Surrogate-model predictions

Al-ended Ti3AlC2(0001) covered by Ti(0001) / surrogate r2SCAN+rVV10 (remark: this method has passed no lab check, and failed one on pairs that react) / work of separation 3.73 J/m²
TiO2-ended SrTiO3(001) covered by Be(0001) / surrogate r2SCAN+rVV10 (remark: this method failed a lab check: a work of adhesion's change between two substrates) / work of separation 1.24 J/m²
Cu2SiS3(010) covered by YB6(110) / surrogate r2SCAN+rVV10 (remark: this method failed a lab check: work of separation) / work of separation 1.46 J/m²
ZrSiO4(100) covered by Cu2O(111) / surrogate r2SCAN+rVV10 / work of separation 0.98 J/m²
Fm-3m Rh2P(100) on Fd-3m LaRu2(100) / surrogate r2SCAN+rVV10 / work of separation 3.96 J/m²
La2Si2O7(001) covered by YRh2(111) / surrogate r2SCAN+rVV10 (remark: this method failed a lab check: work of separation) / work of separation 1.88 J/m²
Pm-3m YPd3(100) on I-42m Cu2HgSiTe4(001) / surrogate r2SCAN+rVV10 (remark: this method failed a lab check: work of separation) / work of separation 1.73 J/m²
Ti5Si4(101) covered by LaBi(100) / surrogate r2SCAN+rVV10 / work of separation 1.62 J/m²
P3121 Te(10-10) on P-3m1 MgCl2(0001) / surrogate r2SCAN+rVV10 / work of separation 0.16 J/m²
BaSiO3(001) covered by Na(100) / surrogate r2SCAN+rVV10 (remark: this method failed a lab check: work of separation) / work of separation 0.41 J/m²
P4mm BaTiO3(100) on F-43m Li2AgSb(110) / surrogate r2SCAN+rVV10 / work of separation 1.4 J/m²
Ta2AlC(0001) covered by Cu3Al(100) / surrogate r2SCAN+rVV10 / work of separation 4.44 J/m²
V-ended V3Si(001) covered by Pt(111) / surrogate r2SCAN+rVV10 (remark: this method has passed no lab check, and failed one on pairs that react) / work of separation 5.05 J/m²
PtSi(100) covered by MoB2(10-11) / surrogate r2SCAN+rVV10 / work of separation 3.76 J/m²
TaC(100) covered by CuSe2(101) / surrogate r2SCAN+rVV10 / work of separation 1.23 J/m²
Fm-3m TaC(100) on I4/mcm Nb5Si3(100) / surrogate r2SCAN+rVV10 / work of separation 3.04 J/m²
bcc W(100) covered by TiB(210) / surrogate r2SCAN+rVV10 / work of separation 6.11 J/m²
BAsO4(100) covered by Au(100) / surrogate r2SCAN+rVV10 (remark: this method failed a lab check: work of separation) / work of separation 0.44 J/m²
Ag(111) covered by ScPt3(111) / surrogate r2SCAN+rVV10 / work of separation 3.05 J/m²
K(110) covered by LaZn(100) / surrogate r2SCAN+rVV10 / work of separation 0.73 J/m²
TaAs(103) covered by Sc5Si3(0001) / surrogate r2SCAN+rVV10 / work of separation 2.28 J/m²
La(001) on MoC(10−10) (tungsten carbide structure) / surrogate r2SCAN+rVV10 (remark: this method has passed no lab check, and failed one on pairs that react) / work of separation 3.63 J/m²
AlF3(01-12) covered by NiAl(110) / surrogate r2SCAN+rVV10 (remark: this method failed a lab check: work of separation) / work of separation 0.38 J/m²
KMgF3(110) covered by TiAl(101) / surrogate r2SCAN+rVV10 (remark: this method failed a lab check: a work of adhesion's change between two substrates) / work of separation 0.71 J/m²